Values estimated by a neural network for real and hypothetical materials

Compound  Symmetry  Functional  Density [g/cm³]
Ag4Au2Sn7  C2/m  ML-DFT-r2SCAN  9.2